# Learned estimates of DFT results for known or invented materials (not calculations)

When C7H6BrN5 [No. 2] (for T = 300 K) is calculated with ML-r²SCAN, the κ_L (isotopically pure) is 1.49 W m⁻¹ K⁻¹.
We ran ML-r2SCAN+rVV10 on amorphous strontium oxynitride (N/(N+O) = 0.5) (remark: a learned potential made the glass) and found that its formation energy E_f is -1.61 eV per atom.
We ran ML-r²SCAN on the (001) surface of VCo3Be2 [Pmma] and found that its surface energy γ is 2.80 J m⁻².
We ran ML-r²SCAN on Y12MnAl4Ga3Fe [P4/mmm] and found that its bare plasma frequency ω_pl is 2.10 eV.
We ran ML-r2SCAN+rVV10 on Ni (111)/ML WSi2N4 and found that its work of adhesion W_adh for rigid separation is 0.51 J m⁻².
When a-Hf0.7Ge0.22Si0.08O2 is calculated with ML-r2SCAN+rVV10 (remark: a learned potential made the glass), the gravimetric density is 7.69 g/cc.
When MgMnSe2 [P4/mmm] is calculated with ML-r²SCAN, the effective mass of a hole (m*_h) is 0.61 mₑ.
When the MgZnO (Mg fraction 0.125)–CdZnO (Cd fraction 0.25) heterointerface, coherently strained to (0001)-oriented GaN is calculated with ML-HSE06 + spin-orbit coupling (remark: this method failed a lab check), the valence band discontinuity ΔE_v (positive if higher in the first layer) is -0.18 eV.
We ran ML-r²SCAN on La2RhCN2 [Immm] and found that its intrinsic resistivity at 300 K is 38.1 micro-ohm cm.
We ran ML-r²SCAN on a (211)-oriented surface of francium lithium zinc sulfide (FrLiZnS2) [No. 119] and found that its ionization energy is 4.50 eV.
We ran ML-G0W0 with spin-orbit coupling on lithium copper palladium sulfide (Li10CuPdS6) [No. 156] and found that its predicted energy gap is 1.19 eV.
When C13H22O3 [P2/m] is calculated with ML-r²SCAN, the bulk elastic modulus is 10.6 GPa.